YCl2F5 (P-1) | ML-r2SCAN + SOC | CB spin-splitting coefficient α 0.0000 eV Å
CaGaF5 (C2/c) | ML-r2SCAN + SOC | CB spin-splitting coefficient α 0.0000 eV Å
KAgZn2Cl6 (C2/c) | ML-r2SCAN + SOC | CB spin-splitting coefficient α 0.0000 eV Å
K2TlGdF6 (P2/c) | ML-r2SCAN + SOC | CB spin-splitting coefficient α 0.0000 eV Å
Ba3O2(O2) (I4mm) | ML-r2SCAN + SOC | CB spin-splitting coefficient α 0.0786 eV Å
Ba3Al2TeO9 (Immm) | ML-r2SCAN + SOC | CB spin-splitting coefficient α 0.0000 eV Å
CuZnSi2O6 (C2/c) | ML-r2SCAN + SOC | CB spin-splitting coefficient α 0.0000 eV Å
C11H9BrCl2Se2 (P-1) | ML-r2SCAN + SOC | CB spin-splitting coefficient α 0.0000 eV Å
Ba3As2 (barium arsenide) (R-3c) | ML-r2SCAN + SOC | CB spin-splitting coefficient α 0.0000 eV Å
AgHgSI (Pmma) | ML-r2SCAN + SOC | CB spin-splitting coefficient α 0.0000 eV Å
Ca2ZnMoO6 (I4/m) | ML-r2SCAN + SOC | CB spin-splitting coefficient α 0.0000 eV Å
Fr6Ge3SeS12 (C2/m) | ML-r2SCAN + SOC | CB spin-splitting coefficient α 0.0000 eV Å
CaGa2Se4 (calcium selenogallate) (R3) | ML-r2SCAN + SOC | CB spin-splitting coefficient α 0.0857 eV Å
KErSnBr6 (P-31c) | ML-r2SCAN + SOC | CB spin-splitting coefficient α 0.0000 eV Å
Ba32OTe31 (R3m) | ML-r2SCAN + SOC | CB spin-splitting coefficient α 0.0918 eV Å
KLiLa2Te4 (Cmcm) | ML-r2SCAN + SOC | CB spin-splitting coefficient α 0.0000 eV Å
MnPbZn2O2S2 (P3m1) | ML-r2SCAN + SOC | CB spin-splitting coefficient α 0.2114 eV Å
K4HgI6 (P4/mnc) | ML-r2SCAN + SOC | CB spin-splitting coefficient α 0.0000 eV Å
Ca2I3Br (P-1) | ML-r2SCAN + SOC | CB spin-splitting coefficient α 0.0000 eV Å
AsCuS (P21/c) | ML-r2SCAN + SOC | CB spin-splitting coefficient α 0.0000 eV Å
NaGd4AuO8 (C2/m) | ML-r2SCAN + SOC | CB spin-splitting coefficient α 0.0000 eV Å
Fr8Cs12Sr2Ca3H20S5 (I4/m) | ML-r2SCAN + SOC | CB spin-splitting coefficient α 0.0000 eV Å
KSn (I41/acd) | ML-r2SCAN + SOC | CB spin-splitting coefficient α 0.0000 eV Å
LaCoO3(WO3) (P-1) | ML-r2SCAN + SOC | CB spin-splitting coefficient α 0.0000 eV Å
Na3ScP2 (P-3m1) | ML-r2SCAN + SOC | CB spin-splitting coefficient α 0.0000 eV Å
(C12H14O2)Br2 (P-1) | ML-r2SCAN + SOC | CB spin-splitting coefficient α 0.0000 eV Å
RbYIF3 (C2/m) | ML-r2SCAN + SOC | CB spin-splitting coefficient α 0.0000 eV Å
Sr2Pt3O8 (C2/m) | ML-r2SCAN + SOC | CB spin-splitting coefficient α 0.0000 eV Å
La2Ti2Nb3InO16 (C2) | ML-r2SCAN + SOC | CB spin-splitting coefficient α 0.0643 eV Å
(NH4)2TiAs4O13 (P-1) | ML-r2SCAN + SOC | CB spin-splitting coefficient α 0.0000 eV Å
K4Li2Nb12O33 (R-3c) | ML-r2SCAN + SOC | CB spin-splitting coefficient α 0.0000 eV Å
Ce2As2Te (I4/mmm) | ML-r2SCAN + SOC | CB spin-splitting coefficient α 0.0000 eV Å